Estimated by a model fitted to DFT

We ran estimated r2SCAN+rVV10 on Pnnm OsP2 (010) on top of Cmc21 Cs2S3 (110) and found that its interfacial work of separation is 0.6 J/m^2.
When I4/mmm TiAl3 (112) on top of Fm-3m Th (111) is calculated with estimated r2SCAN+rVV10, the interfacial work of separation is 2.6 J/m^2.
When P-4m2 AlInAs2 (100) [zincblende (110)] on top of Fd-3m Mg2GeO4 (110) is calculated with estimated r2SCAN+rVV10, the interfacial work of separation is 2.3 J/m^2.
When R-3c InBO3 (10-11) on top of R-3 MgPdF6 (01-12) is calculated with estimated r2SCAN+rVV10, the interfacial work of separation is 0.8 J/m^2.
We ran estimated r2SCAN+rVV10 on I-43d Y2C3(100) on Pm-3m SrZrO3(100) (remark: this method failed a lab check: work of separation) and found that its interfacial work of separation is 1.8 J/m^2.
When K(110) on BN(0001) (layered boron nitride structure) is calculated with estimated r2SCAN+rVV10 (remark: this method failed its lab check), the interfacial work of separation is 0.2 J/m^2.
We ran estimated r2SCAN+rVV10 on P63mc CdBr2 (0001) on top of Pnma YCuS2 (001) and found that its interfacial work of separation is 0.2 J/m^2.
We ran estimated r2SCAN+rVV10 on I4/mmm TiGa3 (112) on top of I4/mmm NbGa3 (001) and found that its interfacial work of separation is 3.1 J/m^2.